Estimated by a model fitted to DFT

When a Li dopant on a Zr site adjacent to a Cl dopant on an O site in monoclinic zirconium dioxide is calculated with ML-HSE (remark: shallow levels aren't counted), the (+2/0) CTL below the CBM is 4.35 eV.

We ran estimated HSE on Co in an interstitial position adjacent to a substitutional Ag dopant in germanium (remark: shallow levels aren't counted) and found that its (0/−1) CTL below the CBM is 0.35 eV.